Values estimated by a neural network for possibly hypothetical materials.

When a (001)-oriented orthorhombic ScPSe3 surface (No. 62) is calculated with ML-r2SCAN+D4, the ionization potential is 5.66 eV. When a (10-1)-oriented monoclinic RbBS3 surface (No. 14) is calculated with ML-r2SCAN+rVV10, the ionization potential is 4.62 eV. When a (20-1)-oriented monoclinic K2Cd(N3)4 surface (No. 12) is calculated with ML-r2SCAN, the ionization potential is 5.63 eV. When a (101)-oriented monoclinic NiSCl4 surface (No. 10) is calculated with ML-r2SCAN+U, the ionization potential is 7.02 eV. We ran ML-r2SCAN+rVV10 on a (10-1)-oriented monoclinic Bi3YSe6 surface (No. 11) and found that its ionization potential is 4.93 eV. We ran ML-r2SCAN on a (11-20)-oriented rhombohedral Ga31BiAs8P24 surface (No. 160) and found that its ionization potential is 5.24 eV. When a (121)-oriented NdInO3 perovskite surface is calculated with ML-r2SCAN+rVV10 (remark: 4f levels left out), the ionization potential is 6.21 eV. When the (103) surface of BeGa2O4 (Pnma) is calculated with ML-r2SCAN, the ionization potential is 7.00 eV. When the (211) surface of Gd2Si2O7 (Fd-3m) is calculated with ML-r2SCAN, the ionization potential is 5.72 eV. When a (111)-oriented triclinic Ni3GeV4O16 surface (No. 2) is calculated with ML-r2SCAN+U, the ionization potential is 7.54 eV. When a (001)-oriented orthorhombic MgNb2As4O12 surface (No. 19) is calculated with ML-r2SCAN+U+rVV10, the ionization potential is 6.78 eV. We ran ML-r2SCAN+U+rVV10 on a (02-21)-oriented rhombohedral Co2Ti3P6TeO24 surface (No. 146) and found that its ionization potential is 6.25 eV. When a (100)-oriented orthorhombic BaZn2Se3 surface (No. 44) is calculated with ML-r2SCAN, the ionization potential is 5.20 eV. When a (-112)-oriented triclinic Te2SO7 surface (No. 2) is calculated with ML-r2SCAN, the ionization potential is 7.69 eV. We ran ML-r2SCAN+U+rVV10 on a (110)-oriented orthorhombic Cu2Bi2O5 surface (No. 33) and found that its ionization potential is 4.93 eV. We ran ML-r2SCAN on the (001) surface of SnLu2S4 (Pnma) and found that its ionization potential is 5.56 eV. We ran ML-r2SCAN+U on the (110) surface of Ba2Cu2AmNbO8 (P2) and found that its ionization potential is 4.43 eV. When the (100) surface of K4Fe2O5 (P21/c) is calculated with ML-r2SCAN, the ionization potential is 2.87 eV. We ran ML-r2SCAN+U on the (001) surface of Li2Zr5HgPb5O16 (C2) and found that its ionization potential is 4.96 eV. When a (001)-oriented orthorhombic FeAsO3 surface (No. 62) is calculated with ML-r2SCAN+U, the ionization potential is 6.02 eV. We ran ML-r2SCAN+U on a (100)-oriented monoclinic Cu2NiF6 surface (No. 12) and found that its ionization potential is 7.69 eV. We ran ML-r2SCAN on a (11-2)-oriented monoclinic BaSr2Ca2Ge2N6 surface (No. 12) and found that its ionization potential is 2.77 eV. We ran ML-r2SCAN+rVV10 on a (100)-oriented tetragonal CsTaP2 surface (No. 122) and found that its ionization potential is 3.81 eV. We ran ML-r2SCAN on the (100) surface of Na2Sn6O13 (C2/m) and found that its ionization potential is 6.30 eV. When the (010) surface of SrAgAsS3 (Pmn21) is calculated with ML-r2SCAN, the ionization potential is 5.59 eV. We ran ML-r2SCAN on a (110)-oriented monoclinic Ta2O5 surface (No. 14) and found that its ionization potential is 7.09 eV. We ran ML-r2SCAN on a (01-12)-oriented rhombohedral Sr3P2 surface (No. 167) and found that its ionization potential is 3.45 eV. When a (010)-oriented monoclinic Na5SnP3 surface (No. 14) is calculated with ML-r2SCAN, the ionization potential is 3.20 eV. When the (111) surface of GdBO3 (C2/c) is calculated with ML-r2SCAN, the ionization potential is 6.43 eV. We ran ML-r2SCAN on the (001) surface of Ni2Cu(PO4)2 (C2/m) and found that its ionization potential is 6.65 eV. We ran ML-r2SCAN+rVV10 on a (001)-oriented monoclinic LiCsTe2 surface (No. 10) and found that its ionization potential is 2.93 eV. When a (10-1)-oriented triclinic CsGe2S4 surface (No. 2) is calculated with ML-r2SCAN+rVV10, the ionization potential is 4.80 eV.